Estimated by a model fitted to DFT

Q: What does surrogate hybrid DFT (HSE06) give for Lu on Al's site next to Si on Al's site in wurtzite AlN in P63mc?
A: The binding energy (positive if they attract) (Lu_Al(0) + Si_Al(+1) + e⁻ → Lu_Al–Si_Al(0)) is 0.47 eV.

Task: estimate the surrogate hybrid DFT (HSE06) result for Sc on Y's site next to interstitial C in cubic Y2O3 in Ia-3 (remark: shallow levels aren't counted).
Answer: transition level below conduction band (+4/+2) 3.28 eV